a-Sn₀.₈Ti₀.₂O₂/4H-SiC gate stack
functional: ML-r²SCAN with hybrid band edges
remark: a learned potential made the glass; this method failed a lab check
conduction-edge offset (insulator minus the semiconductor): -1.48 eV